# A fitted model's guesses (not calculations)

We ran ML-r2SCAN+rVV10 with HSE06 band edges on the Pt3Sn(111)–Ga2O3(0001) (corundum structure) interface and found that its n-type Schottky barrier is 2.14 eV.